crystal	symmetry	functional	bulk modulus [GPa]
MgAg₃Pb₂F₁₂	C2/m	ML-r2SCAN meta-GGA	56
CaBiN	Pbcm	ML-r2SCAN+rVV10	46.6
MgAg2Al3	P213	ML-r2SCAN meta-GGA	87
Hf₄Zn₁₂AgPt₁₂	P31m	ML-r2SCAN meta-GGA	168